Estimates from a network trained on simulations for materials that may not exist (not first-principles results)

Calculations on K9Na4Ca3MgCl21 (space group P63) with ML-r²SCAN+rVV10 yield a bulk elastic modulus of 22.3 GPa.
With ML-HSE06 + spin-orbit coupling, we obtain for Si0.90625Ge0.09375/Si0.9375Ge0.0625 on Si0.75Ge0.25(110) (remark: this method failed a lab check) a valence band offset ΔEv (positive if lower in Si0.9375Ge0.0625) of 0.01 eV.
Calculations on amorphous SiO2/HfO2 with an oxide layer of 50% Tb and 50% W with ML-r²SCAN (remark: a learned potential made the glass; this method failed a lab check; the HfO2 is largely crystalline) yield a ΔVt of -0.229 V.
With ML-r²SCAN, we obtain for an amorphous SiO2–HfO2 dielectric stack incorporating a layer of Pm–V–O with cation fractions of 50% Pm and 50% V (remark: a learned potential made the glass; this method failed a lab check; the HfO2 is largely crystalline) a ΔVt of -0.316 V.
Calculations on Be3Ni2B (space group P6_3/mmc) with ML-r²SCAN yield a room-temperature resistivity of 13.5 micro-ohm cm.
Calculations on amorphous Sr-Si-Ta-O (cation ratio Sr:Si:Ta = 57:34:9) with ML-r²SCAN (remark: a learned potential made the glass) yield an energy of formation (E_form) of -3.18 eV per atom.
With ML-r²SCAN+rVV10, we obtain for SnGeOF2 (space group C2/m) (remark: without LO-TO splitting) a highest phonon wavenumber at q = 0 (without LO–TO splitting) of 642 cm^-1.
Calculations on the ZnCdSe (Zn fraction 0.875)/In0.25Al0.1875Ga0.5625As interface on MgS0.6875Se0.3125(110) with ML-HSE06 + spin-orbit coupling (remark: this method failed a lab check) yield a conduction band offset ΔEc (positive if lower in Zn0.875Cd0.125Se) of 0.02 eV.
With ML-r²SCAN, we obtain for V3Ba3N7 (space group P2/c) (T = 300 K) a kL (no isotope scattering) of 2.39 W/m-K.
With ML-r²SCAN+rVV10, we obtain for LuTe3 (2L) (remark: this method failed a lab check) a reversible work of separation per unit interface area of 0.391 J/m2.
Calculations on P63/mmc NiSb(10-10) on Pbcn MgNb2O6(010), fit 2 with ML-r²SCAN+rVV10 (remark: this method failed a lab check) yield a work of separation (WoS) of 0.39 J/m2.
Calculations on a Si_Al center in hexagonal tungsten bronze-type AlF3 with ML-HSE (remark: further charges may be stable) yield a charge-state transition level (0/-) referenced to the VBM of 8.38 eV.